Surrogate-model predictions

Within surrogate r²SCAN+rVV10, I41/a CaWO4(001) on R-3m Bi2Te3(0001) is found to have a work of interfacial separation of 0.2 J/m2. Within surrogate r²SCAN+rVV10, I41md NbAs(001) on Pmc21 AlInN2(010) [wurtzite (10-10)] (remark: this method failed a lab check: work of separation) is found to have a work of interfacial separation of 3.4 J/m2. Within surrogate r²SCAN+rVV10, cubic CdSe (110) on a trigonal SrZn2P2 (0001) substrate is found to have a work of interfacial separation of 0.5 J/m2. hexagonal LiPd (10-11) on an orthorhombic Ag2GeS3 (100) substrate was studied in surrogate r²SCAN+rVV10 (remark: this method failed a lab check: work of separation), where its work of interfacial separation equals 1.5 J/m2.